Estimated by a model fitted to DFT

* InP, Pt atom at an interstitial site with charge 0, zinc-blende: surrogate r2SCAN kinetic barrier to long-range diffusion 0.74 eV
* YF3, Ta on interstitial sites in charge state +2, orthorhombic: ML-estimated r2SCAN hopping barrier for long-range diffusion 1.64 eV
* zinc-blende CdTe, Ar in interstitial configuration, q = 0: estimated r2SCAN rate-limiting migration barrier 0.74 eV
* WS2 (P63/mmc), interstitial Zr atoms in the +2 charge state, bulk 2H: ML-r2SCAN long-range migration barrier 1.61 eV
* ZnTe (F-43m), 0 state of interstitially diffusing Be, zinc-blende: surrogate r2SCAN energy barrier for diffusion (excluding formation) 0.67 eV
* 3C-SiC, W atom at an interstitial site with charge +2: ML-estimated r2SCAN hopping barrier for long-range diffusion 2.16 eV
* ZnO, diffusing Fe interstitials, q = 0, wurtzite: surrogate r2SCAN energy barrier for diffusion (excluding formation) 0.67 eV
* AlN (P63mc), interstitial P diffusion, wurtzite, charge +3: surrogate r2SCAN migration energy 1.5 eV
* ZnSe (F-43m), substitutional F on the Se sublattice diffusing with a Se vacancy, q = +1, zinc-blende: ML-r2SCAN migration barrier 2.08 eV
* germanium, Sb_Ge bound to a nearest-neighbour Ge vacancy [-1]: ML-predicted r2SCAN kinetic barrier to long-range diffusion 0.97 eV
* Si, Cu(Si) diffusing via V(Si) in the +1 charge state, diamond-cubic: ML-r2SCAN migration enthalpy 1.07 eV
* GaAs, Ge(i) in charge state -2, zinc-blende: ML-predicted r2SCAN energy barrier for diffusion (excluding formation) 0.97 eV
* Y2O3, interstitially diffusing B in charge state +1, bixbyite: ML-r2SCAN migration energy 1.51 eV
* TiSi2, As on Ti moving with a neighbouring V_Ti, C54: ML-r2SCAN long-range migration barrier 3.64 eV
* diamond, mobile interstitial Zn in charge state +1: estimated r2SCAN migration barrier 0.9 eV
* La2O3 (P-3m1), -1 state of the Ga interstitial, hexagonal: surrogate r2SCAN migration barrier 0.84 eV
* fluorite-type NiSi2, substitutional P on the Ni sublattice diffusing with a Ni vacancy: surrogate r2SCAN hopping barrier for long-range diffusion 2.67 eV
* bulk 2H-MoS2, mobile interstitial Lu in charge state +3: ML-estimated r2SCAN diffusion barrier 1.47 eV
* anatase TiO2, +2 state of the Se_O–V_O complex: ML-r2SCAN rate-limiting migration barrier 2.16 eV
* Al2O3 (R-3c), +2 state of interstitially diffusing Si, corundum: ML-predicted HSE06 diffusion barrier 2.68 eV
* GaP (F-43m), interstitial Zr diffusion, zinc-blende, charge 0: ML-estimated r2SCAN migration energy 1.55 eV
* ZrO2, -1 state of vacancy-mediated N_O (V_O partner), tetragonal: ML-estimated r2SCAN migration barrier 2.32 eV
* HfZrO4 (Pc), interstitial Si atoms [0], ordered ferroelectric: surrogate HSE06 long-range migration barrier 1.24 eV
* Si3N4, Sc atom at an interstitial site, q = +1, β-phase: ML-predicted HSE06 migration barrier 0.35 eV